Surrogate-model predictions

Formula	Method	Work of separation [J m-2]
Pm-3m TbZn(100) on P63/mmc Lu(0001)	ML-r2SCAN+rVV10	2.67
zirconium nitride (100) on YAg(100)	ML-r2SCAN+rVV10	2.21